ML-r2SCAN+rVV10 predicts that the NiAl(110)–BaO(110) interface (remark: this method failed a lab check) has a work of separation of 1.39 J m-2.
ML-r2SCAN+rVV10 gives the Pd(111)–ZrC(110) interface (remark: this method failed a lab check) a work of separation of 4.42 J m-2.